| Compound | Space group | System | Method | Result |
|---|---|---|---|---|
| CuPdY2 | P4/mmm | (001) surface plane | ML-DFT (r2SCAN) | energy of hydrogen adsorption with the regularized-restored SCAN (r²SCAN) functional -0.73 eV |
| TiSn | Pnma | (210) surface | ML-RPBE | ΔE_C (RPBE) 2.28 eV |
| Pd6AlTi2 | Pnma | (110) surface plane | an ML model of the study of adsorption in HSE06+D4 (starting from r2SCAN's structures) | HSE06-D4 adsorption energy of CO -1.68 eV |
| Au5ZrMg4 | P4/mmm | (001) surface plane | ML-RPBE | ΔE_N (RPBE) 0.25 eV |
| Ta6MoFe | I4/mmm | (114) surface | an ML model of the study of adsorption in HSE06 (starting from r2SCAN's structures) | OH adsorption energy (HSE06) -1.90 eV |
| Sn2Ti8Sb | C2/m | (001) surface plane | ML-RPBE | OH adsorption energy (RPBE) -2.12 eV |
| ZrMo2N3 | I4/mmm | (101) surface plane | an ML model of the study of adsorption in HSE06 (starting from r2SCAN's structures) | sulfur adsorption energy calculated with the HSE06 hybrid functional -2.30 eV |
| Ni3TiGe2 | P-3m1 | (01-12) surface plane | an ML model of the study of adsorption in HSE06 (starting from r2SCAN+rVV10's structures) | CO adsorption energy (HSE06) -1.79 eV |
| Zr2B2N | P-6m2 | (10-11) surface plane | ML-RPBE | CO adsorption energy (RPBE) -1.94 eV |
| Pd2NiAs | P63/mmc | (0001) surface | ML-DFT (r2SCAN) | energy of oxygen adsorption with the regularized-restored SCAN (r²SCAN) functional 1.47 eV |
| Rh5ScC | P4/mmm | (102) surface plane | an ML model of the study of adsorption in HSE06+D4 (starting from r2SCAN's structures) | HSE06-D4 adsorption energy of OH -1.10 eV |
| Ga2Zn3Y2 | C2/m | (100) surface plane | an ML model of the study of adsorption in HSE06 (starting from r2SCAN+rVV10's structures) | sulfur adsorption energy calculated with the HSE06 hybrid functional -2.77 eV |
| Co13Fe4Nd2 | R3m | (11-20) surface plane | ML-RPBE | ΔE_O (RPBE) -1.47 eV |
| RhNb3C4 | R-3m | (01-18) surface | an ML model of the study of adsorption in HSE06+D4 (starting from r2SCAN+rVV10's structures) | ΔE_S* (HSE06+D4) -1.37 eV |
| Mg2CaAs2 | P-3m1 | (0001) surface plane | ML-RPBE | ΔE_O (RPBE) 0.80 eV |
| ScY2 | C2/m | (100) surface plane | ML-RPBE | ΔE_H (RPBE) -0.89 eV |
| Pt2Cu3In | Cmmm | (131) surface plane | an ML model of the study of adsorption in HSE06 (starting from r2SCAN's structures) | hydrogen adsorption energy calculated with the HSE06 hybrid functional -0.59 eV |
| Ge3SSe2 | P3m1 | (11-20) surface plane | ML-RPBE | ΔE_H (RPBE) 0.68 eV |
| Ni3Pt5 | Cmmm | (221) surface plane | ML-RPBE | ΔE_Cl (RPBE) -0.68 eV |
| Pd3W | P63/mmc | (0001) surface plane | ML-RPBE | ΔE_H (RPBE) -0.45 eV |
| In2Ga5Cu17 | Imm2 | (110) surface | an ML model of the study of adsorption in HSE06+D4 (starting from r2SCAN's structures) | HSE06-D4 adsorption energy of HCOO -1.70 eV |
| NiCo2Ga8V | C2/m | (11-1) surface plane | ML-DFT (r2SCAN) | energy of hydrogen adsorption with the regularized-restored SCAN (r²SCAN) functional -0.46 eV |
| Al4RuLu2Ge2 | I4/mmm | (101) surface plane | ML-DFT (r2SCAN) | energy of chlorine adsorption with the regularized-restored SCAN (r²SCAN) functional -2.58 eV |
| PdSc2Ge | P21/m | (100) surface plane | an ML model of the study of adsorption in HSE06 (starting from r2SCAN's structures) | hydrogen adsorption energy calculated with the HSE06 hybrid functional -0.74 eV |
| Al2BeGeAs4 | I-42m | (100) surface plane | an ML model of the study of adsorption in HSE06+D4 (starting from r2SCAN's structures) | ΔE_H* (HSE06+D4) -0.19 eV |
| Li2ZrTeO6 | R-3 | (70-71) surface | an ML model of the study of adsorption in HSE06+D4 (starting from r2SCAN's structures) | HSE06-D4 adsorption energy of H2O -1.27 eV |
| Ti4Sc5N10 | C2/m | (112) surface plane | ML-RPBE | ΔE_H (RPBE) -0.50 eV |
| Cd2Zn3S5 | C2 | (110) surface | ML-DFT (r2SCAN) | energy of chlorine adsorption with the regularized-restored SCAN (r²SCAN) functional 0.54 eV |
| Sn2In5 | C2/m | (100) surface plane | ML-DFT (r2SCAN) | ΔE_CO* (r2SCAN) -0.10 eV |
| Mg12Zr6Ge3C2 | Pm-3n | (221) surface | ML-RPBE | H2O adsorption energy (RPBE) -0.78 eV |
| Cr4La2C3 | Cmce | (110) surface plane | ML-DFT (r2SCAN) | energy of carbon adsorption with the regularized-restored SCAN (r²SCAN) functional 1.33 eV |
| CoOs3 | Pmmn | (010) surface plane | an ML model of the study of adsorption in HSE06 (starting from r2SCAN's structures) | hydrogen adsorption energy calculated with the HSE06 hybrid functional -0.74 eV |